Values estimated by a neural network

We ran ML-DFT (r2SCAN) on O7P2Pt in P-1 and found that its estimated band gap E_g is 1.88 eV.
When the (112) surface of Ni5Ga4Al in P4/mmm is calculated with ML-DFT (r2SCAN), the WF is 4.76 eV.
When Ca migration by the vacancy mechanism in CaCrO4 in I41/a (charge: 2, path: the easiest) is calculated with ML-HSE06 on a learned potential's paths, the barrier height for migration is 1.92 eV.
When a single Ba ↔ V site swap in Ba2O7PV in Cm (charge: 0) is calculated with ML-DFT (r2SCAN), the antisite pair formation energy (nearby sites) is 5.85 eV.